ML-DD-RSH-CAM gives Al on Si's site in CdSiAsP in Cc (remark: further charges may be stable) a (−/0) acceptor level above the valence band of 0.0 eV. ML-r2SCAN predicts that Hf-doped Au at 500 K has a segregation free energy at grain boundaries (ΔF_seg) of -0.2 eV.